Surrogate-model predictions

1. Pm-3m TiRu(100) on Fm-3m Mg2Ge(110): ML-estimated r²SCAN+rVV10 (remark: this method failed a lab check: work of separation) work of separation 2.9 J/m²
2. D03 LaMg$_3$(100) on top of α-Bi$_2$Ti$_4$O$_{11}$(100): ML-estimated r²SCAN+rVV10 (remark: this method failed a lab check: work of separation) work of separation 2.08 J/m²
3. tetragonal FePt(100) on top of tetragonal Nb$_3$Si$_2$(100): ML-estimated r²SCAN+rVV10 work of separation 4.35 J/m²
4. ζ-Fe2N-type Mo$_2$C(111)/Rh(001) interface: ML-estimated r²SCAN+rVV10 (remark: this method has passed no lab check, and failed one on pairs that react) work of separation 4.53 J/m²